Surrogate-model predictions

ML-r2SCAN+rVV10 run on Cmcm Pd3Te2(010) on Cmce BaSiN2(010) (remark: this method failed a lab check: work of separation) finished: work of separation = 1.02 J/m²
ML-r2SCAN+rVV10 run on calcium hydride iodide (001)/bismuth oxychloride (001) interface finished: work of separation = 0.32 J/m²
ML-r2SCAN+rVV10 run on scandium trialuminide (110)/divanadium carbide (110) interface finished: work of separation = 4.31 J/m²
ML-r2SCAN+rVV10 run on dinickel boride (101)/trigonal germanium dioxide (10-11) interface (remark: this method failed a lab check: work of separation) finished: work of separation = 2.07 J/m²
ML-r2SCAN+rVV10 run on hexagonal cobalt (10-11)/aluminum (110) interface finished: work of separation = 3.52 J/m²
ML-r2SCAN+rVV10 run on strontium disulfide (112)/NdPdBi (110) interface finished: work of separation = 1.33 J/m²
ML-r2SCAN+rVV10 run on P-6m2 NbN(10-11) on I4/mmm In(101) finished: work of separation = 2.59 J/m²
ML-r2SCAN+rVV10 run on RbSmS2 (0001)/hexagonal molybdenum ditelluride (0001) interface finished: work of separation = 0.24 J/m²